Crystal  Symmetry  Case  Method  Remark  Result
LaAc4Pt4  C2/m  neutral Pt vacancy, Pt-rich  ML-r2SCAN  -  E$_{form}$ 2.68 eV
GaN/Tm$_{0.6}$Mg$_{0.4}$O$_{1.3}$ interface  -  -  ML-r2SCAN with hybrid band edges  a learned potential made the glass; this method failed a lab check; 4f levels left out  conduction-band offset ΔE$_{c}$ (insulator relative to the semiconductor) 1.28 eV
Sr$_{4}$Hf$_{3}$SnO$_{12}$  P$\bar{1}$  Fe atom occupying a Sr lattice site  ML-r2SCAN with HSE06 band edges  further charges may be stable  (0/-) CTL above the VBM 4.44 eV
ZrSi$_{2}$(010)/Ru$_{7}$B$_{3}$(0001)  -  -  ML-r2SCAN+rVV10  this method failed a lab check  ideal work of separation (W$_{sep}$) 5.32 J m⁻²
Mn$_{3}$Tl$_{2}$H$_{2}$Br$_{12}$F$_{2}$  I$\bar{4}$m2  -  ML-HSE06  -  predicted bandgap 0.00 eV
Sr$_{3}$Ga$_{3}$Al  Imm2  -  ML-r2SCAN  -  intraband plasma frequency 2.90 eV
Li$_{2}$HgSiTe$_{4}$ (001)  I$\bar{4}$2m  from the bulk band edges  ML-HSE06  -  ionization energy 4.96 eV
Sc$_{2}$CuAl  Fm$\bar{3}$m  pair of Sc_Cu and Cu_Sc antisite defects, charge: 0  ML-r2SCAN  -  defect formation energy E$_{form}$ of a closely spaced antisite pair 1.63 eV
K$_{2}$SiF$_{6}$(110) grown on BeO(11$\bar{2}$0)  -  -  ML-r2SCAN+rVV10 with HSE06 band edges  -  E$_{v}$(film) - E$_{v}$(substrate) -2.71 eV
ScMg3Pd4  Pm  -  ML-r2SCAN  -  ΔH$_{f}$ -0.72 eV atom⁻¹
NiTe$_{2}$(0001)/SrHCl(001) Schottky contact  -  -  ML-r2SCAN+rVV10 with HSE06 band edges  this method failed a lab check  n-type SBH 2.82 eV
C$_{8}$H$_{6}$ClF$_{3}$N$_{2}$O$_{4}$  P$\bar{1}$  neutral vacancy on the F sublattice, F-rich limit  ML-r2SCAN+rVV10  -  E$_{form}$ 3.69 eV